Values estimated by a neural network for known or invented materials (not simulated directly).

AgCu3F7 (space group C2/m) | ML-HSE06 | ε_inf 2.6
monoclinic Sc5AlSi6O21 (space group C2) | ML-PBE0 | ε_inf 3.1
monoclinic ordered Al0.25Ga0.75N (space group Cm) | ML-r²SCAN | optical dielectric constant calculated with r2SCAN 5.1
Ca3RhO6 (space group P42/nmc) | ML-r²SCAN | ε_inf 8
orthorhombic MoO3 (space group Pmc2_1) | ML-r²SCAN | optical dielectric constant calculated with r2SCAN 5.0
monoclinic Mn2(SeO4)F2 (space group C2/c) | ML-r²SCAN | ε_inf 3.1
monoclinic Fe3BN4 (space group Cm) | ML-r²SCAN | optical dielectric constant calculated with r2SCAN 12
triclinic BaSrYWO6 (space group P-1) | ML-HSE06, on the structure from r2SCAN+U | ε_inf 4.5
tetragonal NaZn2AlTe4 (space group I-42m) | ML-HSE06 | ε_inf 6.4
tetragonal CaTi6O12 (space group I-42d) | ML-HSE06 | ε_inf 5.7
rhombohedral Na2NbSbO6 (space group R3) | ML-r²SCAN | ε_inf 3.7
Ra2Mn2SnS8 (space group C2/m) | ML-r2SCAN+U and HSE06 | ε_inf 7.1
orthorhombic Li2FeBr4 (space group Cmmm) | ML-r2SCAN+U and HSE06 | ε_inf 3.4
triclinic Pd3PtSe4O16 (space group P-1) | ML-HSE06 | ε_inf 3.9
tetragonal SBH4 (space group P4_2/nmc) | ML-r²SCAN | optical dielectric constant calculated with r2SCAN 2.7
tetragonal BeGeN2 (space group P4_12_12) | ML-r2SCANh | ε_inf 4.6
orthorhombic Li3AgBr4 (space group Pmn2_1) | ML-r²SCAN | optical dielectric constant calculated with r2SCAN 2.9
tetragonal HfCdAl2As4 (space group I-4) | ML-r²SCAN | optical dielectric constant calculated with r2SCAN 10
monoclinic AgCdInS3 (space group Cm) | ML-r²SCAN | optical dielectric constant calculated with r2SCAN 6.4
Cs2Sn(BrO3)6 (space group R-3) | ML-HSE06 | ε_inf 2.9
monoclinic Ag2ZnSi3O8 (space group P2_1) | ML-r²SCAN | ε_inf 3.0
CdZnAlAsSe2 (space group P2) | ML-r2SCAN and r2SCAN+rVV10 | ε_inf 7.1
tetragonal Li2MgSe2 (space group P4_2/nmc) | ML-r²SCAN | optical dielectric constant calculated with r2SCAN 4.1
orthorhombic Cs2Zn3SnP4 (space group Ibam) | ML-r²SCAN | ε_inf 7.6
orthorhombic Na2ZnNiAuF9 (space group Pmn2_1) | ML-HSE06 | ε_inf 2.4
double perovskite Ca3WO6 | ML-r2SCANh | ε_inf 3.9
tetragonal Am4Zr3TiO14 (space group P4_122) | ML-r²SCAN | optical dielectric constant calculated with r2SCAN 5.4
tetragonal BaLaCuFeO5 (space group P4mm) | ML-HSE06 | ε_inf 5.0
LuHfNpO6 (space group P21/c) | ML-HSE06 | ε_inf 4.4
BaMo4O8(AsO4)2 (space group I-42m) | ML-r2SCAN+U | ε_inf 3.8
hexagonal Ba3MgSn2S9 (space group P6_3/mmc) | ML-HSE06 | ε_inf 5.7
trigonal PH18C14NO2F6 (space group P-3m1) | ML-r²SCAN | ε_inf 2.3